At the ML-r2SCAN level, Zr$_{2}$Nb$_{2}$V$_{6}$BiP$_{2}$ (P-1) shows a formation energy from the elements of -0.5 eV/atom.